orthorhombic Ga<sub>2</sub>BaSe<sub>3</sub>S(100) surface (Ama2, no. 40) | ML-r2SCAN+rVV10 | surface energy 0.54 J/m2